# Surrogate-model predictions for known or invented materials (not simulated directly)

ML-HSEsol run on PuMgN2 (R-3m) finished: electronic dielectric constant = 8.7
ML-HSE06 run on IrGaLiO4 (Pna21) finished: electronic dielectric constant = 6.16